Rough figures, taken from calculations and perturbed at random.

If you need the hole barrier from the lower sheet into the upper for a PbO/MoₓW₁₋ₓTe₂ (x = 0.25) van der Waals heterostructure (remark: this method failed a lab check: barrier for holes), approximate r2SCAN+rVV10 with HSE06 band edges gives about -0.2 eV.
The approximate r2SCAN+rVV10 with HSE06 band edges number for the hole barrier from the lower sheet into the upper of a HfS₂/MoTe₂ van der Waals heterostructure (remark: this method failed a lab check: barrier for holes) is 1.42 eV.
For a HfSeS/HfSSe van der Waals heterostructure (remark: this method failed a lab check: barrier for holes), the hole barrier from the lower sheet into the upper expected from approximate r2SCAN+rVV10 with HSE06 band edges is about -0.03 eV.
The table lists the approximate r2SCAN+rVV10 with HSE06 band edges hole barrier from the lower sheet into the upper for Mo0.75W0.25Te2 on WSe2 (remark: this method failed a lab check: barrier for holes) as about -0.5 eV.
With exchange and correlation described by approximate r2SCAN+rVV10 with HSE06 band edges, the hole barrier from the lower sheet into the upper for a SrFI/BiTeCl van der Waals heterostructure (remark: this method failed a lab check: barrier for holes) is about -0.23 eV.
